## a-Te₃₆Se₆₄ (at.%)
ML-r²SCAN with HSE06's shift results
remark: a learned potential made the glass; this method failed a lab check
estimated optical gap E_opt from Tauc extrapolation: 0.88 eV

## amorphous Si49Mg24Al20Hf7 oxynitride with 30% N
ML-DFT (r2SCAN) results
remark: a learned potential made the glass
static dielectric constant: 8.7

## rhombohedral HfAl₆Be₇O₁₈ in #148, carriers: electrons
ML-HSE06 with spin-orbit coupling where it matters results
m_e*: 1.31 m0

## amorphous Ge29Si30Se41
ML-r²SCAN with HSE06's shift results
remark: a learned potential made the glass; this method failed a lab check
estimated optical gap E_opt from Tauc extrapolation: 1.14 eV

## CaLaH5 in I41md
ML-hybrid DFT (HSE06) results
estimated bandgap: 1.79 eV

## Ti₃Au on top of ZnS (001)
ML-r²SCAN with HSE06 band edges results
remark: this method failed a lab check
Schottky barrier Φ_n: 1.04 eV

## (101̄1)-oriented trigonal Rh₁₂CaSb₁₀Se₁₃ surface in #143
ML-r²SCAN+rVV10 results
surface energy per unit area: 1.22 J m-2

## a-Sb₄₅Te₂₉Se₂₆ (at.%)
ML-r²SCAN+rVV10 results
remark: a learned potential made the glass
mass density: 5.64 g/cm³

## interface between largely disordered LuPt and HfO₂, interfacial oxygen 4.5 nm⁻²
ML-DFT (r2SCAN) results
remark: a learned potential made the glass; this method failed a lab check
effective work function of the metal on the dielectric: 3.71 eV

## orthorhombic Co₃AuCs₂Ge₄ in #51
ML-DFT (r2SCAN) results
modulus of elasticity in shear: 19.7 GPa

## trigonal Sn₂TeO₆ in #162
ML-r²SCAN+rVV10 results
estimated bandgap: 1.27 eV

## SnAsBr in I41/a
ML-r²SCAN+rVV10 results
modulus of elasticity in shear: 7.9 GPa